A fitted model's guesses for possibly hypothetical materials

* Al0.625Ga0.375As0.4375Sb0.5625/In0.8125Ga0.1875As0.5P0.5 heterostructure grown on InP(001): ML-HSE06 + SOC (remark: this method failed a lab check) hole barrier from the first layer into the second 0.39 eV
* InGaVF6 (#149), (0001)-oriented surface, from the bulk band edges: ML-HSE06 ionization energy 4.89 eV
* KTaAgNO6 (#143), Ta_{i} center: ML-HSE06 (remark: further charges may be stable) transition level above valence band (+1/0) 2.48 eV
* tetragonal TaO2 (100)/antifluorite Li2O (111) contact: ML-r2SCAN+rVV10 with HSE06 band edges (remark: this method failed a lab check) electron barrier 5.08 eV
* a-Hf-Zr-Ta-O (cation ratio Hf:Zr:Ta = 54:39:7): ML-r2SCAN+rVV10 (remark: a learned potential made the glass) density 7.87 g/cm³
* Cs3InF6 (#225): ML-r2SCAN+rVV10 shear modulus 10.1 GPa
* Al (100)/1L SnS junction: ML-r2SCAN+rVV10 with HSE06 band edges (remark: this method failed a lab check) electron barrier 0.94 eV
* LuNiAl4 (#63), (Ni_Lu + Lu_Ni) defect complex, charge: 0: ML-r²SCAN energy to exchange two nearby atoms 3.39 eV
* ordered In0.25Ga0.75I (#65): ML-r2SCAN+rVV10 electron effective mass 0.264 electron masses
* amorphous germanium-arsenic-tellurium-selenium (17 at.% Ge, 6 at.% As, 27 at.% Te and 50 at.% Se): ML-r2SCAN+rVV10 (remark: a learned potential made the glass) Young's modulus 15.5 GPa
* cubic YPt3 (111) grown on cubic CoSi (100): ML-r2SCAN+rVV10 (remark: this method failed a lab check) work of separation 3.50 J/m²
* a-Y-Hf-Si-O (cation ratio Y:Hf:Si = 48:34:18): ML-r²SCAN (remark: a learned potential made the glass) static dielectric constant 16.0